Estimated by a model fitted to DFT

3C-SiC, N_Si-V_Si pair with charge -1 | estimated r2SCAN | migration barrier 5.82 eV